Machine-learning estimates, not calculations

Formula & Theory & Remark & Work of separation per unit area [J/m2] \\
\hline
Nb₃B₂(100) (P4/mbm) on BaAgSb(101̄2) (P6₃/mmc) & ML-predicted r²SCAN+rVV10 & this method failed a lab check: work of separation & 2.14 \\